# Output of a DFT surrogate for materials that may not exist (not calculations)

Compound; Functional; Remark; Dielectric constant κ (static)
amorphous Sn61In20Zn19 oxide; ML-r²SCAN; a learned potential made the glass; 15.0
melt-quenched amorphous Sn-Zn-In-O (cation ratio Sn:Zn:In = 81:10:9); ML-r²SCAN; a learned potential made the glass; 14.8
amorphous Si58Ti42 oxynitride with 8% N; ML-r²SCAN; a learned potential made the glass; 8.8
melt-quenched amorphous Y0.58K0.25P0.17Ox; ML-r²SCAN; a learned potential made the glass; 12.9
melt-quenched amorphous Sc-Y-O-N (cation ratio Sc:Y = 97:3, N/(N+O) = 0.5); ML-r²SCAN; a learned potential made the glass; 23.6
amorphous Hf73Al20Sc7 oxide; ML-r²SCAN; a learned potential made the glass; 17.3
melt-quenched amorphous yttrium lanthanum gallium oxide (La/(Y+La+Ga) = 0.28, Ga/(Y+La+Ga) = 0.03); ML-r²SCAN; a learned potential made the glass; 20.2
melt-quenched amorphous Si-Al-Y-O-N (cation ratio Si:Al:Y = 72:16:12, N/(N+O) = 0.22); ML-r²SCAN; a learned potential made the glass; 7.09
amorphous Ge31In6Te63; ML-r²SCAN; a learned potential made the glass; 28.1
melt-quenched amorphous Sn0.63Mg0.29Si0.08Ox; ML-r²SCAN; a learned potential made the glass; 12.9
melt-quenched amorphous Al0.36B0.33Ge0.24Si0.07Ox; ML-r²SCAN; a learned potential made the glass; 5.83
amorphous Hf44Al35Si21 oxide; ML-r²SCAN; a learned potential made the glass; 11.5